Surrogate-model predictions

{"formula": "bixbyite In2O3", "sg": "Ia-3", "case": "pair made of Si substituting for In and Ta substituting for In", "xc": "ML-HSE06", "binding energy (positive if they attract) (Si_In(+1) + Ta_In(+2) → Si_In–Ta_In(+3)) [eV]": -0.09}
{"formula": "orthorhombic Si2N2O", "case": "migration of the S(N)–V(N) pair, neutral", "xc": "surrogate r2SCAN", "migration barrier [eV]": 4.77}